crystal & space group & functional & formation energy [eV atom⁻¹] \\
\hline
La3Cu7Pd2 & R-3m & ML-r2SCAN & -0.3 \\
Sc4Zr3N8 & P4132 & ML-HSE06 & -1.8 \\
CrMg9Sn2 & P4/mmm & ML-r2SCAN & 0.0 \\
Cs2TlPCl6 & Fm-3m & ML-r2SCAN+rVV10 & -1.5 \\